Within ML-r2SCAN+rVV10, 61.8SiO2·21.2B2O3·17ZrO2 glass (remark: a learned potential made the glass) is found to have a Young's modulus E of 51 GPa.